Surrogate-model predictions

Al(001) deposited on Si-terminated Ti3SiC2(0001)
functional: estimated r²SCAN+rVV10
remark: this method has passed no lab check, and failed one on pairs that react
work of separation: 2.3 J/m²

cubic BaNbO3(100) on cubic SrTl(100)
functional: estimated r²SCAN+rVV10
work of separation: 2.3 J/m²